Values estimated by a neural network (not simulated directly).

When Sr₅LiSiMoN₇ [Pnma, no. 62] is calculated with ML-r²SCAN, the static permittivity is 15.8. We ran ML-r²SCAN+rVV10 on K₂SrP₂O₇ [P2₁/c, no. 14] and found that its static permittivity is 7.1. We ran ML-r²SCAN and HSE06 on FrPbF₃ [R3c, no. 161] and found that its static permittivity is 14.4. We ran ML-r²SCANh on YHfTaO₆ [P2₁/c, no. 14] and found that its static permittivity is 19.3. When Sb2OSeS [C2/m] is calculated with ML-HSE06+D3, the static permittivity is 59.4. We ran ML-r²SCAN+U on C₃H₄FeO₅ [Pc, no. 7] and found that its static permittivity is 4.94. When NdCaPO [P4/nmm, no. 129] is calculated with ML-r²SCAN and HSE06, the static permittivity is 21.5. We ran ML-r²SCAN, with HSE06's ε∞ on Mn9Ga8S20 [P3m1] and found that its static permittivity is 8.8. We ran ML-r²SCAN+U and HSE06 on K₄Cu₃O₂(BO₃) [P4̄, no. 81] and found that its static permittivity is 6.26. When Tl2ZnB2O5 [Pbcm] is calculated with ML-r²SCAN, the static permittivity is 13.8. We ran ML-r²SCAN on Ge(SeO₃)₂ [Imm2, no. 44] and found that its static permittivity is 7.4. When Mn6Cr2S9 [P-31m] is calculated with ML-r²SCAN+rVV10, with HSE06's ε∞, the static permittivity is 17.8. When Ra2Ni(OH)6 [P21/c] is calculated with ML-r²SCAN+U, with HSE06's ε∞, the static permittivity is 12.6. We ran ML-r²SCAN on WO3(N2O4) [P21] and found that its static permittivity is 6.9. We ran ML-r²SCAN+U and HSE06 on LiNi2O(PO4) [Cc] and found that its static permittivity is 9.0. When LiNbAlGaO6 [R3] is calculated with ML-r²SCANh, the static permittivity is 19.3. When Li2CdSiTe4 [I-42m] is calculated with ML-r²SCAN0, the static permittivity is 8.3. We ran ML-r²SCAN and r²SCAN+rVV10 on Ca4TeS3 [R-3m] and found that its static permittivity is 11.3. We ran ML-r²SCAN+D4 on PbHf24Si7O64 [P-42m] and found that its static permittivity is 23.1. We ran ML-r²SCAN on SrGa2B2O7 [Amm2] and found that its static permittivity is 8.1. When Ti4As2O11 [C2/c] is calculated with ML-r²SCAN, the static permittivity is 39.0. When GeBr [R3̄m, no. 166] is calculated with ML-r²SCAN+D4, the static permittivity is 11.4. We ran ML-r²SCAN on SrGa₄S₇ [C2/c, no. 15] and found that its static permittivity is 9.8. When CdTi₂O₅ [Cmcm, no. 63] is calculated with ML-HSE, the static permittivity is 19.5. We ran ML-r²SCANh on MgTe₂O₆ [Cmcm, no. 63] and found that its static permittivity is 16.9. When Nd₂TiO₅ [P2₁/c, no. 14] is calculated with ML-r²SCAN, the static permittivity is 14.6. We ran ML-r²SCAN0 on yttrium oxytungstate (Y₂WO₆) [C2/c, no. 15] and found that its static permittivity is 16.4. When TeS [P1, no. 1] is calculated with ML-r²SCAN and r²SCAN+rVV10, the static permittivity is 17.1. We ran ML-r²SCAN on MgSr₃O₄ [Cm, no. 8] and found that its static permittivity is 11.9. We ran ML-r²SCAN on calcium zirconate (CaZrO₃) [R3̄, no. 148] and found that its static permittivity is 14.6. We ran ML-r²SCAN and r²SCAN+rVV10 on BaMg5Sb4 [P-3m1] and found that its static permittivity is 21.1. When Ca₄ErO(YO₃)₃ [Cm, no. 8] is calculated with ML-r²SCAN, the static permittivity is 15.8.